amorphous Sb<sub>41</sub>Te<sub>32</sub>S<sub>27</sub>
functional: ML-r²SCAN+rVV10
remark: a learned potential made the glass
Young's modulus: 20.6 GPa

amorphous Sb48As6Se24Ti22
functional: ML-r²SCAN+rVV10
remark: a learned potential made the glass
Young's modulus: 39.0 GPa

amorphous Ge38W11P51
functional: ML-r²SCAN+rVV10
remark: a learned potential made the glass
Young's modulus: 81 GPa

amorphous Si<sub>0.72</sub>Zr<sub>0.28</sub>O<sub>1.06</sub>N<sub>0.62</sub>
functional: ML-r²SCAN+rVV10
remark: a learned potential made the glass
Young's modulus: 126 GPa

amorphous Te47Sn22S31
functional: ML-r²SCAN+rVV10
remark: a learned potential made the glass
Young's modulus: 22.6 GPa

amorphous B81As12P7 oxide
functional: ML-r²SCAN+rVV10
remark: a learned potential made the glass
Young's modulus: 33.4 GPa

amorphous Nb<sub>2</sub>O<sub>5</sub>-SiO<sub>2</sub> (26.1 mol% SiO<sub>2</sub>, balance Nb<sub>2</sub>O<sub>5</sub>)
functional: ML-r²SCAN+rVV10
remark: a learned potential made the glass
Young's modulus: 62 GPa

amorphous Zr<sub>0.53</sub>Hf<sub>0.27</sub>Ba<sub>0.2</sub>O<sub>0.77</sub>N<sub>0.69</sub>
functional: ML-r²SCAN+rVV10
remark: a learned potential made the glass
Young's modulus: 107 GPa

amorphous Sb30Ti30Te25S15
functional: ML-r²SCAN+rVV10
remark: a learned potential made the glass
Young's modulus: 40.0 GPa

amorphous Ta<sub>2</sub>O<sub>5</sub>-In<sub>2</sub>O<sub>3</sub> (molar ratio 73:27)
functional: ML-r²SCAN+rVV10
remark: a learned potential made the glass
Young's modulus: 96 GPa

amorphous S<sub>33</sub>Se<sub>26</sub>Ga<sub>21</sub>Ge<sub>20</sub>
functional: ML-r²SCAN+rVV10
remark: a learned potential made the glass
Young's modulus: 32.1 GPa

amorphous Ti41Ga21N29H9 at 2.643 g/cm³
functional: ML-r²SCAN+rVV10
remark: a learned potential made the glass
Young's modulus: 193 GPa

amorphous SiO<sub>2</sub>-Al<sub>2</sub>O<sub>3</sub>-TiO<sub>2</sub>-Y<sub>2</sub>O<sub>3</sub> (molar ratio 58.2:22.2:15.2:4.4)
functional: ML-r²SCAN+rVV10
remark: a learned potential made the glass
Young's modulus: 89 GPa

amorphous N<sub>46</sub>Zr<sub>40</sub>Pt<sub>14</sub>
functional: ML-r2SCAN
remark: a learned potential made the glass; the modulus is about 15% above a fully relaxed glass's
Young's modulus: 152 GPa

amorphous SnO<sub>2</sub>-ZnO-Ga<sub>2</sub>O<sub>3</sub> (molar ratio 62.5:33.3:4.2)
functional: ML-r²SCAN+rVV10
remark: a learned potential made the glass
Young's modulus: 120 GPa

amorphous Co<sub>81</sub>B<sub>12</sub>Ni<sub>7</sub>
functional: ML-r2SCAN
remark: a learned potential made the glass; the modulus is about 15% above a fully relaxed glass's
Young's modulus: 160 GPa

amorphous SiO<sub>2</sub>-B<sub>2</sub>O<sub>3</sub>-Al<sub>2</sub>O<sub>3</sub> (molar ratio 78.8:11.5:9.7)
functional: ML-r²SCAN+rVV10
remark: a learned potential made the glass
Young's modulus: 61 GPa

amorphous Ge45Al36Ca9P10 oxide
functional: ML-r²SCAN+rVV10
remark: a learned potential made the glass
Young's modulus: 77 GPa

amorphous HfO<sub>2</sub>-Al<sub>2</sub>O<sub>3</sub>-La<sub>2</sub>O<sub>3</sub> (molar ratio 74.2:13.8:11.9)
functional: ML-r²SCAN+rVV10
remark: a learned potential made the glass
Young's modulus: 129 GPa

amorphous S<sub>62</sub>Te<sub>29</sub>Ge<sub>9</sub>
functional: ML-r²SCAN+rVV10
remark: a learned potential made the glass
Young's modulus: 14.7 GPa

amorphous Ni<sub>44</sub>Ta<sub>35</sub>B<sub>21</sub>
functional: ML-r2SCAN
remark: a learned potential made the glass; the modulus is about 15% above a fully relaxed glass's
Young's modulus: 181 GPa

amorphous Ni62Ti31Bi7 oxide
functional: ML-r²SCAN+rVV10
remark: a learned potential made the glass
Young's modulus: 107 GPa

melt-quenched amorphous Si$_{0.702}$N$_{0.298}$:H (43 at.% H, ρ = 2.176 g/cm³)
functional: ML-r²SCAN+rVV10
remark: a learned potential made the glass
Young's modulus: 85 GPa

amorphous Ti<sub>57</sub>Fe<sub>34</sub>B<sub>9</sub>
functional: ML-r2SCAN
remark: a learned potential made the glass; the modulus is about 15% above a fully relaxed glass's
Young's modulus: 109 GPa